Approximate values from a learned model (not calculations)

[ML-RPBE] LiNiGa2 in P4/mmm, (100) surface: adsorption energy of S by RPBE = -1.8 eV
[ML-RPBE] Ni5Ge3 in R-3m, (0001) surface: adsorption energy of N by RPBE = 0.9 eV
[ML-RPBE] Mg2NiIr5Si2 (1 1 0) surface in P4/mbm, tetragonal: adsorption energy of S by RPBE = -1.9 eV
[an ML model of the study of adsorption in HSE06 (starting from r2SCAN's structures)] MoNiAl in Pnma, (112) surface: adsorption energy of CO by HSE06 = -2.2 eV
[ML-RPBE] Mg2FeTi3N6 (0 0 1) surface in P2/m, monoclinic: adsorption energy of N by RPBE = 1.4 eV
[ML-RPBE] HfFeSb (1 1 0) surface in F-43m, cubic: adsorption energy of H by RPBE = -0.9 eV
[an ML model of the study of adsorption in HSE06 (starting from r2SCAN's structures)] LuWC2 (10-12) surface in P63/mmc, hexagonal: adsorption energy of COOH by HSE06 = -2.5 eV
[ML-r2SCAN] Co21Mg2B6 (1 1 0) surface in Fm-3m, cubic: adsorption energy of HCOO by r2SCAN = -2.7 eV
[ML-BEEF-vdW, on RPBE's structures] NdHf3S6 (10-11) surface in P63/mmc, hexagonal: adsorption energy of HCOO by BEEF-vdW = -3.0 eV
[ML-RPBE] AcH(CN2) in P21/m, monoclinic, (1 1 0)-oriented surface: adsorption energy of CO by RPBE = -0.1 eV
[ML-r2SCAN] ZrNiSi (10-12) surface in P63/mmc, hexagonal: adsorption energy of N by r2SCAN = -1.9 eV
[ML-RPBE] Sc2SiSb (1 1 1) surface in Cmcm, orthorhombic: adsorption energy of N by RPBE = -0.8 eV